Estimated by a model fitted to DFT

Q: What does estimated HSE06 give for W replacing Hf adjacent to K replacing Hf in hafnium dioxide (Pca2₁, orthorhombic) (remark: shallow levels aren't counted)?
A: The trap level E_t − E_v (1−/1+) is 1.33 eV.